Estimates, from a fitted model

# ML-estimated band gap energy [eV]; ML-estimated melting point [K]; ML-estimated bulk modulus [GPa]; ML-estimated formation enthalpy [eV per atom]; ML-estimated Debye temperature [K]
Sc3Ga5O12 is 5.08, 2039, 190, -2.9, 632
Ge0.05Sr0.95Se is 3.53, 2084, 47, -2.2, 258
Ba0.27Sr0.73MnGe2O6 (No. 15) is 3.29, 1480, 90, -2.3, 397
B2GdO4F (No. 123) is 6.82, 1493, 120, -3.3, 512
CuSbPbS0.99Se2.01 is 0.97, 834, 34, -0.35, 184
ordered Mg0.5Hg0.5GeP2 (No. 82) is 1.76, 1074, 78, -0.25, 339
Rb0.05Cs0.95F is 9.70, 945, 25, -2.9, 172
Si0.93Cu0.07O2 is 4.38, 1415, 54, -3.0, 552
IrP15 is 0.83, 1136, 73, -0.26, 479
BaNi(SO4)2 is 4.76, 1284, 56, -2.0, 408
Cu0.94Y0.06O is 1.15, 1401, 150, -1.0, 404
GaS17H7C12 is 2.01, 492, 10, 0.08, 217
In0.98Ga0.02P is 1.40, 1276, 69, -0.35, 305
Sr2TeO is 3.19, 1857, 51, -2.5, 210
Eu3Sc5Ag3Se2S10 is 1.68, 1620, 69, -1.8, 271
Cu11V6Se26 is 0.77, 930, 27, -0.47, 202
K2Hg3(SiS4)2 (Aea2) is 2.82, 907, 26, -0.78, 183
P2S3 (diphosphorus trisulfide) is 3.11, 576, 14, -0.25, 226
LaTi2SbO8 is 3.37, 1754, 130, -3.0, 464
Ba0.97Ca0.03CuTeF is 2.36, 1378, 50, -2.1, 213
Rb2BiAgBr6 is 2.10, 782, 23, -1.2, 139
Rb0.2Cs1.8SnBr3Cl3 is 3.38, 768, 11, -1.6, 122
Li0.4Ag0.6Sb3PbS6 is 1.44, 852, 32, -0.37, 197
InSb0.1P0.9 is 1.12, 1186, 66, -0.32, 286
CuSb0.98P0.02S2 is 1.43, 821, 48, -0.32, 270
Ca0.77Eu0.001Mg1.229Si2O6 is 8.04, 1656, 110, -3.3, 680
Mn3O6Os (No. 14) is 1.09, 1520, 150, -1.7, 399
KSbSe2O7 is 4.32, 975, 29, -1.4, 277
Na0.9Cs0.1LaSiS4 is 3.80, 1343, 33, -1.7, 258
Ag2In2SnSe6 is 1.30, 991, 33, -0.45, 169
K2Cd0.1Mn0.9Cl6 is 1.96, 715, 16, -1.6, 191
SnPdS4 is 1.28, 971, 40, -0.39, 248